K$_{3}$TbBr$_{6}$ (P2$_{1}$/c) was studied in ML-r2SCAN+rVV10, where its hole effective mass m$_{h}$* equals 8.3 m_e.

Within ML-r2SCAN+U, NiSn2O5 (P-1) is found to have a hole effective mass m$_{h}$* of 5.8 m_e.

Within ML-r2SCAN+rVV10, Na$_{4}$MgWO$_{6}$ (C2) is found to have a hole effective mass m$_{h}$* of 7.0 m_e.

Be$_{2}$CON$_{2}$ (R-3m) was studied in ML-r2SCAN+rVV10, where its hole effective mass m$_{h}$* equals 1.15 m_e.

Within ML-r²SCAN, Ca$_{2}$Ti$_{3}$O$_{8}$ (C2/m) is found to have a hole effective mass m$_{h}$* of 2.68 m_e.

K5Li5Gd2Ti2P8 (P212121) was studied in ML-r2SCAN+rVV10, where its hole effective mass m$_{h}$* equals 1.36 m_e.

Ba$_{2}$Ga$_{2}$Te$_{2}$S$_{3}$ (P-3m1) was studied in ML-r2SCAN+rVV10, where its hole effective mass m$_{h}$* equals 0.93 m_e.

Cd$_{2}$P$_{2}$Se$_{6}$ (cadmium phosphorus triselenide) (R-3) was studied in ML-r2SCAN+rVV10, where its hole effective mass m$_{h}$* equals 0.94 m_e.

BaCaAg$_{2}$As$_{2}$S$_{3}$O$_{3}$ (P-4m2) was studied in ML-r2SCAN+rVV10, where its hole effective mass m$_{h}$* equals 1.05 m_e.

Within ML-r2SCAN+rVV10, Na$_{2}$LiInAgCl$_{5}$ (P2$_{1}$3) is found to have a hole effective mass m$_{h}$* of 3.6 m_e.

Rb3SnS3 (C2/m) was studied in ML-r2SCAN+rVV10, where its hole effective mass m$_{h}$* equals 1.49 m_e.

Y2BeScLaO7 (P21) was studied in ML-r²SCAN, where its hole effective mass m$_{h}$* equals 2.66 m_e.

Within ML-r2SCAN+rVV10, LiTeO2F (P21/m) is found to have a hole effective mass m$_{h}$* of 1.82 m_e.

Within ML-r2SCAN+rVV10, ordered SrTe$_{0.25}$S$_{0.75}$ (R3m) is found to have a hole effective mass m$_{h}$* of 1.35 m_e.

Within ML-r²SCAN, Tb$_{3}$BiAu$_{12}$O$_{24}$ (Cmcm) is found to have a hole effective mass m$_{h}$* of 2.73 m_e.

NiTeO$_{4}$ (P2$_{1}$/c) was studied in ML-r2SCAN+U, where its hole effective mass m$_{h}$* equals 4.2 m_e.

Mn$_{2}$Zn(PO$_{4}$)$_{2}$(TeO$_{3}$)$_{2}$ (P-1) was studied in ML-r²SCAN, where its hole effective mass m$_{h}$* equals 7.7 m_e.

RbTl$_{2}$SiSe$_{3}$ (P-3m1) was studied in ML-r2SCAN+rVV10, where its hole effective mass m$_{h}$* equals 0.76 m_e.

Within ML-r2SCAN+U, CaZrTeO6 (P-31c) is found to have a hole effective mass m$_{h}$* of 6.2 m_e.

Within ML-r²SCAN, CoYTe (F-43m) is found to have a hole effective mass m$_{h}$* of 0.63 m_e.

Within ML-r2SCAN+rVV10, AgAlBr$_{4}$ (silver tetrabromoaluminate) (P-42c) is found to have a hole effective mass m$_{h}$* of 3.08 m_e.

Nb$_{4}$Rh$_{5}$Sn$_{5}$ (I-4) was studied in ML-r²SCAN, where its hole effective mass m$_{h}$* equals 2.16 m_e.

Zn3Ni36RhO40 (P-1) was studied in ML-r²SCAN, where its hole effective mass m$_{h}$* equals 8.6 m_e.

Na$_{4}$PoO$_{5}$ (P-1) was studied in ML-r²SCAN, where its hole effective mass m$_{h}$* equals 14.8 m_e.

SnTeS (P2$_{1}$/c) was studied in ML-r2SCAN+rVV10, where its hole effective mass m$_{h}$* equals 0.98 m_e.

Within ML-r2SCAN+rVV10, C5H4MgP2O5 (P21) is found to have a hole effective mass m$_{h}$* of 5.6 m_e.

Within ML-r2SCAN+rVV10, Cs$_{2}$TcCl$_{2}$F$_{4}$ (C2/m) is found to have a hole effective mass m$_{h}$* of 24.2 m_e.

Within ML-r2SCAN, averaged at 300 K, over all directions, CdTiS3 (I-42d) is found to have an avg. m$_{h}$* of 0.92 m_e.

Within ML-r2SCAN+rVV10, Tc$_{2}$O$_{4}$Cl$_{5}$ (P-1) is found to have a hole effective mass m$_{h}$* of 20.4 m_e.

Within ML-r2SCAN+rVV10, CsLiCdSe$_{2}$ (Pccm) is found to have a hole effective mass m$_{h}$* of 1.28 m_e.

NiPaNpO$_{6}$ (C2/c) was studied in ML-r2SCAN+U, where its hole effective mass m$_{h}$* equals 8.1 m_e.

Within ML-r2SCAN+rVV10, Li$_{2}$MgCdP$_{2}$ (P-4m2) is found to have a hole effective mass m$_{h}$* of 0.57 m_e.